In place of calculations or measurements, all entries below give a machine-learned model's estimate of what the named method would yield. Some random noise has been added.

Within the ML-estimated r2SCAN approximation, the best-site segregation energy (interface minus semiconductor interior) for the VGe2/Si(110) interface with an interstitial Ta atom (remark: an idealized interface) takes the value -2.9 eV.
Result for interstitial Al next to interstitial Hf in zinc-blende SiGe (F-43m, an ordered alloy), ML-estimated HSE06 level, pair binding energy (energy released on pairing) for neutral pair from neutral constituents: 1.0 eV.
In the ML-estimated HSE06 description of N on O's site next to interstitial O in alpha-SnO (P4/nmm), the binding energy of the complex for neutral defects (> 0 is attractive) is 0.21 eV.
Within ML-estimated HSE06, the association energy (neutral defects, positive = bound) for the P–Ag complex (PSi–AgGe) in zinc blende GeSi (an ordered alloy) comes to about 1.6 eV.
The ML-estimated HSE06 number for the defect binding energy (pair and separate parts all uncharged, positive means bound) of a defect pair in 1L MoTe2 with the Bi_Mo substitutional defect next to an added vanadium atom on top of the layer is about 2.0 eV.
